Estimates from a network trained on simulations

ML-DFT (r2SCAN) run on Ti5Zn5GaAu2 [P3221] finished: Young's modulus = 156 GPa
ML-DFT (r2SCAN) run on cubic Co4N4Na3 [I-43m] finished: Young's modulus = 119 GPa
ML-DFT (r2SCAN) run on tetragonal ordered Al0.5In0.5Pt [P4/mmm] finished: Young's modulus = 152 GPa
ML-DFT (r2SCAN) run on rhombohedral MgSc3Zn [R3m] finished: Young's modulus = 85 GPa
ML-DFT (r2SCAN) run on monoclinic Ni2P2ScY [C2/m] finished: Young's modulus = 192 GPa
ML-DFT (r2SCAN) run on tetragonal Al2B2LuNb4Si [P4/mmm] finished: Young's modulus = 260 GPa
ML-r2SCAN+rVV10 run on orthorhombic GeSbTb [Cmcm] finished: Young's modulus = 120 GPa
ML-r2SCAN+rVV10 run on triclinic Ag2MoNb5S5 [P-1] finished: Young's modulus = 123 GPa